# Neural-network predictions for materials that may not exist (not calculations)

With ML-r²SCAN, we obtain for the neutral Rh vacancy (VRh) in Au4Rh4Y [No. 139] a change of the net moment by a vacancy of 0.000 μB.
With ML-r²SCAN, we obtain for RhPS [No. 198] a largest harvesting figure of 0.27 GPa.
Calculations on GeCuB2O6 [No. 2] (calculated at 300 K) with ML-r2SCAN+U yield a lattice thermal conductivity in 100 nm grains of 9.2 W/(m K).
Calculations on GaZnFrF6 [No. 74] with ML-HSE06 yield an estimated least direct gap with spin-orbit coupling of 6.39 eV.
Calculations on GaIn3Te5Se [No. 2] with ML-r2SCAN+rVV10 yield a gap slope with pressure of -65 meV/GPa.
With ML-r²SCAN, we obtain for Mo4Ti12N15 [No. 194] a reflectance (633 nm) of 64.5 %.
With ML-r²SCAN, we obtain for Zn2Ir2ScAc [No. 164] a permittivity at 633 nm (ε2) of 25.3.
Calculations on AsH9C8N2O6 [No. 7] with ML-r²SCAN yield a Young's modulus of 19.7 GPa.